Properties predicted by machine learning for known or invented materials (not calculations)

Task: estimate the ML-DFT-r2SCAN result for Ir2TiGe (iridium titanium germanide) (P4/mmm).
Answer: ε2^inter(1.25 eV) 19.3